ML estimates for possibly hypothetical materials (not calculations).

## CaCd2Cl16F8Li18 in P321
ML-r²SCAN+rVV10 results
valence-band separation E_v1 − E_v2: 0.006 eV

## BaYCuS3 in Pnma
ML-r²SCAN+rVV10 results
valence-band separation E_v1 − E_v2: 0.003 eV

## MgBaSn2As4 in Cc
ML-r²SCAN+rVV10 results
valence-band separation E_v1 − E_v2: 0.277 eV

## K4Hg3F10 in I4/mmm
ML-r2SCAN results
valence-band separation E_v1 − E_v2: 0.001 eV

## F6MgSrZn in P-31c
ML-r2SCAN results
valence-band separation E_v1 − E_v2: 0.000 eV

## Ca2Cu10Hg3S20Sn5 in C2
ML-r2SCAN results
valence-band separation E_v1 − E_v2: 0.002 eV

## barium hexafluoroplatinate (BaPtF6) in R-3
ML-r2SCAN results
valence-band separation E_v1 − E_v2: 0.009 eV

## GeO4Se in Pmmn
ML-r²SCAN+rVV10 results
valence-band separation E_v1 − E_v2: 0.010 eV

## F6Ga2Zr in C2/m
ML-r²SCAN+rVV10 results
valence-band separation E_v1 − E_v2: 1.637 eV

## Ra2Se4Si in P21/m
ML-r²SCAN+rVV10 results
valence-band separation E_v1 − E_v2: 0.057 eV

## Al2InScSe6 in C2/c
ML-r²SCAN+rVV10 results
valence-band separation E_v1 − E_v2: 0.073 eV

## BaInS4Y in P21/m
ML-r2SCAN results
valence-band separation E_v1 − E_v2: 0.347 eV

## Au2CaCl8 in I422
ML-r2SCAN results
valence-band separation E_v1 − E_v2: 0.002 eV

## KAg2Cl3 in Cmcm
ML-r²SCAN+rVV10 results
valence-band separation E_v1 − E_v2: 0.011 eV

## Ba7O17V4 in R-3m
ML-r2SCAN results
valence-band separation E_v1 − E_v2: 0.000 eV

## La2O9Zr3 in C2/m
ML-r²SCAN+rVV10 results
valence-band separation E_v1 − E_v2: 0.072 eV

## La2Se4Sr in Pnma
ML-r²SCAN+rVV10 results
valence-band separation E_v1 − E_v2: 0.005 eV

## Cl6NaRb2Tb in Fm-3m
ML-r²SCAN+rVV10 results
valence-band separation E_v1 − E_v2: 0.000 eV

## CsNdTe2 in Cmc21
ML-r²SCAN+rVV10 results
valence-band separation E_v1 − E_v2: 0.020 eV

## yttrium(III) telluride (Y2Te3) in P-31c
ML-r²SCAN+rVV10 results
valence-band separation E_v1 − E_v2: 0.004 eV

## lutetium scandate (LuScO3) in Pnma
ML-r2SCAN results
valence-band separation E_v1 − E_v2: 0.012 eV

## Ba2CaO6U in Fm-3m
ML-r2SCAN results
valence-band separation E_v1 − E_v2: 0.000 eV

## B2H10Ni7O5 in P-1
ML-r²SCAN+rVV10 results
valence-band separation E_v1 − E_v2: 0.090 eV

## Bi2GeSr5 in Pnma
ML-r²SCAN+rVV10 results
valence-band separation E_v1 − E_v2: 0.003 eV

## BBiCaF10 in P21/c
ML-r2SCAN results
valence-band separation E_v1 − E_v2: 0.000 eV

## Cs2Mg5P4 in Cmcm
ML-r2SCAN results
valence-band separation E_v1 − E_v2: 0.007 eV

## AsCsFLa in P4/nmm
ML-r2SCAN results
valence-band separation E_v1 − E_v2: 0.003 eV

## AlGaO6Te in P-31c
ML-r2SCAN results
valence-band separation E_v1 − E_v2: 0.001 eV

## Rb3RhF6 in C2/m
ML-r2SCAN results
valence-band separation E_v1 − E_v2: 0.000 eV

## B2BaO6Sr2 in P-3
ML-r²SCAN+rVV10 results
valence-band separation E_v1 − E_v2: 0.129 eV

## lanthanum oxynitrate (LaO(NO3)) in R32
ML-r2SCAN results
valence-band separation E_v1 − E_v2: 0.147 eV